Output of a DFT surrogate for real and hypothetical materials (not calculations):

Pm-3n Nb₃Au (100)/F-43m AlP (100) contact by ML-r2SCAN+rVV10 with HSE06 band edges (remark: this method failed a lab check) → electron barrier 0.77 eV
Fm-3m YH₂ (111)/P-3m1 Sm₂O₂S (0001) contact by ML-r2SCAN+rVV10 with HSE06 band edges (remark: this method failed a lab check; 4f levels left out) → electron barrier 0.60 eV
Pm-3m MgAg (100)/P-3m1 HfS₂ (0001) contact by ML-r2SCAN+rVV10 with HSE06 band edges (remark: this method failed a lab check) → electron barrier 0.23 eV
Pbcn W₂C (010)/Pm-3m CsAu (110) contact by ML-r2SCAN+rVV10 with HSE06 band edges (remark: this method failed a lab check) → electron barrier -0.02 eV